Estimates, from a fitted model

# ML-estimated highest zone-centre phonon frequency [cm⁻¹]; ML-estimated bulk modulus [gigapascals]
ZnAl1.9917Cr0.0067Ir0.0003In0.0013O4 is 760, 208
KTe2 (I4/mmm, tetragonal) is 170, 16.0
Sm2MnFeO6 is 640, 163
CsVBrO3F is 1000, 19.2
Ce4Si23 is 480, 97
RbBrCl6 is 410, 8.3
Cs2CuS8 is 530, 13.7
In2Hg4S7 is 350, 40.8
Mg0.5Zn0.5Se is 300, 57
Na2PdN2 (P-3m1, trigonal) is 840, 58
Na3Au5O4 is 560, 54
Mg4MoS3O16 is 1300, 62
Ni3Se is 290, 143
Co0.66Be0.34O is 810, 173
CaMnH9 is 2100, 35.7
KGeB3S7 (Pna21, orthorhombic) is 800, 24.2
Zn2As2Se6 is 300, 31.9
CaAgSi2 is 420, 74
Ho3Sn3ClO14 is 860, 139
NCs4F (P63mc) is 350, 13.1
KCo2P2HO9 is 1800, 63
La2NiTeO6 is 710, 111
TaCl3O is 890, 19.6
Y2MnCoS6 is 360, 68
LaPrCr2Se0.18O5.82 is 710, 178
Cs2ReH9 is 2000, 12.8
Cd0.05Hg0.95Br is 220, 17.1
Ba3Nb2CuO9 is 800, 135
TmBr3 is 210, 17.3
Fe2W3O8 is 780, 154
Co2Te4O11 (P21/c, monoclinic) is 800, 43.3
Cs2Ca(CO3)2 is 1400, 41.3